Estimates for ideal, clean interfaces

When a film of Pm-3n Nb3Pt(100) on I41/amd Sn(110) is calculated with ML-predicted r2SCAN+rVV10, the interfacial work of separation is 3.2 J m-2.